Predictions of a model fitted to DFT for possibly hypothetical materials

[ML-r2SCAN with spin–orbit coupling] BeInPS (R3m): r²SCAN energy gap with spin-orbit interaction = 1.6 eV
[ML-r2SCAN with spin–orbit coupling] RhPdAgF₆ (P4₂nm, #102): r²SCAN energy gap with spin-orbit interaction = 0.8 eV
[ML-r2SCAN with spin–orbit coupling] CsLiCaBr4 (P21/m): r²SCAN energy gap with spin-orbit interaction = 5.0 eV
[ML-r2SCAN with spin–orbit coupling] CaAlV4GaO14 (P1): r²SCAN energy gap with spin-orbit interaction = 3.2 eV